Estimated by a model fitted to DFT

fcc Co(100) deposited on HfB2(0001) / ML-estimated r2SCAN+rVV10 / work of interfacial separation 5.2 J m⁻²